# Learned estimates of DFT results for possibly hypothetical materials

Crystal; Space group; Method; λ × ρ0 [×10⁻¹⁶ Ω m²]
HfVZn2; #191; ML-DFT (r2SCAN); 24
TaCo2Ir; #63; ML-DFT (r2SCAN); 19
Pt3Au2Al7; #166; ML-DFT (r2SCAN); 14
LaCu2Ag14P3Ru4; R3; ML-DFT (r2SCAN); 29
ZrNb2Ni9; R-3m; ML-DFT (r2SCAN); 18
Sr2ZnSn2; #12; ML-DFT (r2SCAN); 141
TaCo3Ga2; P4/mmm; ML-DFT (r2SCAN); 16
La2Pd4ZnAl3; #156; ML-DFT (r2SCAN); 13
La6RhIrIn2; #148; ML-DFT (r2SCAN); 27
Mg4Ag2Au; #166; ML-DFT (r2SCAN); 14
Y6Mg2SeS; Fm-3m; ML-DFT (r2SCAN); 33
Zn2ZrNiCu2Rh3; #38; ML-DFT (r2SCAN); 17